Calculated results with some random noise added

With approximate HSE06, we obtain for a complex of a S atom occupying an O site and a Zr_Hf substitution in monoclinic HfO2 a transition level above valence band (+4/+2) of 1.48 eV. Calculations on an extra, interstitial F atom beside Ge at a Si site in diamond cubic Si (Fd-3m) with approximate HSE06 yield a thermodynamic +1/-1 level above the valence band of 0.81 eV. With approximate HSE06, we obtain for the Cl_O substitutional defect and the Zr-on-Al substitution on neighbouring sites in sapphire (Al2O3) a transition level above valence band (+1/0) of 6.77 eV.